These calculated values have been blurred a little, so none is exact

The +3 state of Sb atom at an interstitial site in BN (zinc-blende) was studied in approximate r2SCAN (remark: r2SCAN's barrier changed by -0.38 eV from the smaller supercell to the larger, so it may not be converged in the cell's size), where its energy barrier for diffusion (excluding formation) (in all three dimensions) equals 6.47 eV.

Within approximate r2SCAN, migration of interstitial Hf in SiC [P63mc] (4H, charge 0) (remark: The lowest form's or the saddle's largest moves, in the smaller cell and then in HSE06, add up to over 0.8 Å, so HSE06's value is less sure) is found to have a hopping barrier for long-range diffusion (within the (0 0 1) plane) of 2.3 eV.